Estimated by a model fitted to DFT

estimated r²SCAN+rVV10 predicts that hexagonal Tc (0001) on top of orthorhombic InBr (110) (remark: this method failed a lab check: work of separation) has a work of separation of 1.27 J/m².
estimated r²SCAN+rVV10 gives hexagonal MoP (10-10) on top of trigonal Co<sub>2</sub>AlSi<sub>2</sub> (11-20) a work of separation of 2.55 J/m².